* Ga(010)/Y2O3(110) interface: ML-r2SCAN+rVV10 with HSE06 band edges n-type SBH 2.0 eV
* Al0.875Ga0.125As0.1875P0.6875Sb0.125/In0.25Al0.75P on GaAs(001): ML-HSE06+SOC (remark: this method failed a lab check) conduction band offset ΔEc (positive if lower in Al0.875Ga0.125As0.1875P0.6875Sb0.125) 0.0 eV
* SrMg2Cu4Sc (Cmmm, no. 65): ML-r2SCAN E_f -0.1 eV per atom
* LiGaP2(100) surface (Pna21, no. 33): an ML model of the study of adsorption in HSE06+D4 (starting from r2SCAN's structures) adsorption energy of oxygen from HSE06 with the D4 dispersion correction 0.2 eV
* Li solute in Pd at 550 K: ML-r2SCAN free energy change per solute atom on segregation from the bulk to grain boundaries 0.0 eV
* NiPdPt2 (P4/mmm, no. 123): ML-r2SCAN αV/3 at 300 K 11 ×10⁻⁶ K⁻¹
* Li4AgBr5 (P3m1, no. 156): ML-r2SCAN+rVV10 effective mass of electrons 0.5 m_e
* Sc2Ga3Si3Sn2Au6 (R3m): ML-r2SCAN B0 99 GPa